{"formula": "Be2GeO4", "sg": "R-3", "xc": "ML-HSE06", "refractive index": 1.7}
{"formula": "Ba2OsF8", "sg": "C2/m", "xc": "ML-HSE06", "refractive index": 1.50}